Estimated by a model fitted to DFT

## film of P-6m2 WC(11-20) on Pnma LaGaO3(001)
surrogate r²SCAN+rVV10 results
remark: this method failed a lab check: work of separation
work of separation: 2 J/m^2

## film of P4/mbm YB4(100) on Fm-3m Rh(111)
surrogate r²SCAN+rVV10 results
work of separation: 3.6 J/m^2

## film of Fd-3m Ge(111) on F-43m GaP(111)B
surrogate r²SCAN+rVV10 results
work of separation: 1.9 J/m^2

## film of I4/mcm Hf2Si(001) on Fd-3m Ge(100)
surrogate r²SCAN+rVV10 results
remark: this method failed a lab check: work of separation
work of separation: 3.1 J/m^2

## film of P-3m1 PdTe2(0001) on I4/mmm Ba2HfS4(001)
surrogate r²SCAN+rVV10 results
remark: this method failed a lab check: work of separation
work of separation: 0.4 J/m^2

## film of P-3m1 ThCu2P2(10-11) on P6_3/mmc TlInS2(10-10)
surrogate r²SCAN+rVV10 results
work of separation: 0.9 J/m^2

## P41212 Ti5Si4(001) on C2/m TaAs2(20-1)
surrogate r²SCAN+rVV10 results
work of separation: 2.6 J/m^2

## film of P3_121 IrGe4(10-11) on R-3m Ti8C5(01-12)
surrogate r²SCAN+rVV10 results
work of separation: 2.9 J/m^2

## film of P6_3/mmc Hf(0001) on Cmcm Al2TiO5(010)
surrogate r²SCAN+rVV10 results
remark: this method failed a lab check: work of separation
work of separation: 2.4 J/m^2

## film of I-42d CuInS2(110) on P2_1/m PbTi3O7(100)
surrogate r²SCAN+rVV10 results
work of separation: 0.9 J/m^2

## film of Pnma ThSe2(101) on I-42d CuInTe2(110)
surrogate r²SCAN+rVV10 results
work of separation: 0.5 J/m^2

## I41/amd YSi2(001) on I41/amd TiO2(112)
surrogate r²SCAN+rVV10 results
remark: this method failed a lab check: work of separation
work of separation: 0.8 J/m^2

## film of P4/nmm TaMoN(001) on R-3c CaCO3(10-14)
surrogate r²SCAN+rVV10 results
remark: this method failed a lab check: work of separation
work of separation: 1 J/m^2

## film of Fm-3m NdSe(100) on P4_2/mnm V8N(110)
surrogate r²SCAN+rVV10 results
work of separation: 2.4 J/m^2

## film of I-42m Cu2ZnGeS4(110) on Fddd Sc2S3(001)
surrogate r²SCAN+rVV10 results
work of separation: 0.9 J/m^2

## film of Pm-3m HoRh(100) on Pm-3n Mo3Ga(100)
surrogate r²SCAN+rVV10 results
work of separation: 4.9 J/m^2

## film of R3c ZnSnO3(11-20) on F-43m SiGe(110)
surrogate r²SCAN+rVV10 results
work of separation: 2.6 J/m^2

## film of Cmcm ZrSi2(010) on P2_1/m Nb2Se3(10-1)
surrogate r²SCAN+rVV10 results
work of separation: 1.9 J/m^2

## film of R-3c Cr2O3(01-12) on Pnma GdAlO3(100)
surrogate r²SCAN+rVV10 results
work of separation: 1.8 J/m^2

## film of I4/mmm Sm2O2Te(103) on R-3m Sr2NI(11-20)
surrogate r²SCAN+rVV10 results
work of separation: 0.9 J/m^2

## film of Fm-3m Rh(111) on P-3m1 SnS2(0001)
surrogate r²SCAN+rVV10 results
remark: this method failed a lab check: work of separation
work of separation: 2 J/m^2

## I4/mcm Ta2B(001) on Fd-3m SrPd2(110)
surrogate r²SCAN+rVV10 results
work of separation: 3.5 J/m^2

## film of P4_2/mnm RuO2(110) on P6_3/mmc Tm(0001)
surrogate r²SCAN+rVV10 results
work of separation: 6 J/m^2

## Pnma IrSi(011) on P-3m1 Ta2C(0001)
surrogate r²SCAN+rVV10 results
work of separation: 4.5 J/m^2

## film of Pm-3m TmIn3(100) on F-43m ScPtSb(110)
surrogate r²SCAN+rVV10 results
remark: this method failed a lab check: work of separation
work of separation: 1.9 J/m^2

## film of I-42d AgInS2(110) on Pm-3m ScF3(110)
surrogate r²SCAN+rVV10 results
work of separation: 0.9 J/m^2

## film of R-3c LaCuO3(01-12) on I-42d ZnSnP2(100)
surrogate r²SCAN+rVV10 results
remark: this method failed a lab check: work of separation
work of separation: 3.7 J/m^2

## film of P4/nmm LaSF(001) on I4/mmm Ba3In2O6(001)
surrogate r²SCAN+rVV10 results
work of separation: 1.1 J/m^2

## film of P-31m Li2ZrF6(10-10) on R-3c GaBO3(10-11)
surrogate r²SCAN+rVV10 results
work of separation: 0.7 J/m^2

## film of P4_2/mnm IrO2(101) on I-42d CuInSe2(110)
surrogate r²SCAN+rVV10 results
remark: this method failed a lab check: work of separation
work of separation: 1.1 J/m^2

## film of P4_2/mnm IrO2(101) on P6_3/mmc Mo2GaC(0001)
surrogate r²SCAN+rVV10 results
work of separation: 5.1 J/m^2

## I4/mmm Hf3Te2(001) on Pm-3m BaMoO3(100)
surrogate r²SCAN+rVV10 results
work of separation: 0.7 J/m^2